Approximate values: calculated results with some random noise added.

Estimated metastable charge-state transition level (+1/0) referenced to the VBM for As on Si's site next to P on Si's site in alpha-quartz SiO2 (P3221) (remark: the host may rearrange around As_Si–P_Si(0)) (approximate HSE06): about 2.31 eV.
The entry for Ga on Hf's site next to W on Hf's site in HfZrO4 (Pc, an ordered alloy) (remark: a level of Ga_Hf–W_Hf may be missing) records the approximate r2SCAN metastable charge-state transition level (-2/-3) referenced to the VBM as 4.94 eV.
Using approximate HSE06, we find that the metastable charge-state transition level (-2/-3) referenced to the VBM for the oxygen–oxygen complex (O_i–O_N) in beta-trisilicon tetranitride (P6_3/m, hexagonal) is 5.2 eV.
Method: approximate HSE06; property: metastable charge-state transition level (+2/+1) referenced to the VBM; structure: the gallium–gallium complex (Ga_Mg–Ga_Mg) in B1 magnesium monoxide; value: 5.2 eV.
Approximate HSE06 | the germanium–fluorine complex (Ge_La–F_O) in hexagonal lanthanum sesquioxide (P-3m1, trigonal) | metastable charge-state transition level (+2/+1) referenced to the VBM | about 3.99 eV
If you need the metastable charge-state transition level (+6/+5) referenced to the VBM for the yttrium–nitrogen complex (Y_Ti–N_O) in anatase titanium(IV) oxide (remark: N_O–Y_Ti(+6) may not be converged; the host may rearrange around N_O–Y_Ti(+6)), approximate HSE06 gives about 1.40 eV.
The approximate r2SCAN value of the metastable charge-state transition level (+1/0) referenced to the VBM for the vacancy–phosphorus complex (V_N–P_Si) in beta-trisilicon tetranitride (remark: P_Si–v_N can rearrange into a lower defect) is 1.36 eV.
Estimated metastable charge-state transition level (-1/-2) referenced to the VBM for the phosphorus–arsenic complex (P_Si–As_Si) in alpha-quartz silicon(IV) oxide (P3_221, trigonal) (remark: the host may rearrange around As_Si–P_Si(-2)) (approximate r2SCAN): about 4.7 eV.
The short answer is that the approximate HSE06 metastable charge-state transition level (-2/-3) referenced to the VBM for the vacancy–fluorine complex (V_Zr–F_O) in monoclinic HfZrO4 (hafnium zirconate) (Pc, monoclinic, ordered alloy structure) (remark: F_O–v_Zr can rearrange into a lower defect) is 1.97 eV.
For the zinc–sulfur complex (Zn_Ga–S_O) in beta-gallium sesquioxide (C2/m, monoclinic) (remark: S_O–Zn_Ga(+5) can rearrange into a lower defect; S_O–Zn_Ga(+5) has rearranged away from the named sites; S_O–Zn_Ga(+5) may not be converged; the host may rearrange around S_O–Zn_Ga(+5)), the metastable charge-state transition level (+5/+4) referenced to the VBM expected from approximate HSE06 is about 2.3 eV.
